Surrogate-model predictions (not calculations)

Task: estimate the ML-r2SCAN result for intermetallic ScIr (Pnma).
Answer: imaginary dielectric function ε2(633 nm) 27.2

Task: estimate the ML-r2SCAN+rVV10 result for Ag5SiS6 (C2/m).
Answer: reflectivity at the dip wavelength 13.3 %

Q: What does ML-r2SCAN give for Ca2MgIr3Ga4 (P-4m2)?
A: The width of the hyperbolic region is 0.000 eV.

Task: estimate the ML-r2SCAN result for Fe2TaCaAsP2 (Cm).
Answer: Poisson's ratio σ 0.259